Estimated by a model fitted to DFT

monoclinic HfO2, complex of Na occupying one Hf site and a single Te atom replacing O at nearest-neighbour separation by ML-predicted HSE06 -> fixed-charge binding energy (q = +3) 5.11 eV